1. Zn4PSe2Br (1 1 2) surface [I-42m, no. 121]: ML-r2SCAN meta-GGA ionization potential 5.91 eV
2. Gd4Re3Al5 [Amm2, no. 38]: ML-r2SCAN meta-GGA bulk modulus 112 GPa
3. In0.875Al0.125As0.375P0.625/ZnSe heterojunction grown on InP(110): ML-HSE06 + SOC (remark: this method failed a lab check) hole barrier from the first layer into the second 0.51 eV
4. Y3Rh2Zn9 [Immm, no. 71]: ML-r2SCAN meta-GGA plasma frequency 3.63 eV